Within ML-r2SCAN, YLaIn6 in P4/mmm is found to have a reflectance (550 nm) of 73.2 %.

Within ML-r2SCAN, LaMn2P2Ir4 in P42/mnm is found to have a reflectance (550 nm) of 51.2 %.

Sr3ScAl8 in R3m was studied in ML-r2SCAN, where its reflectance (550 nm) equals 57.2 %.

Co2TaTe6 in C2/m was studied in ML-r2SCAN+rVV10, where its reflectance (550 nm) equals 44.7 %.

Pa3Se4 in I-43d was studied in ML-r2SCAN, where its reflectance (550 nm) equals 27.3 %.

Within ML-r2SCAN, Y4Fe2Te2Pd2Rh in R3 is found to have a reflectance (550 nm) of 44.6 %.

Within ML-r2SCAN, La3Co2Ni2Ge4 in P4/mmm is found to have a reflectance (550 nm) of 44.1 %.

CrAuRuRh in Pmmm was studied in ML-r2SCAN, where its reflectance (550 nm) equals 66.2 %.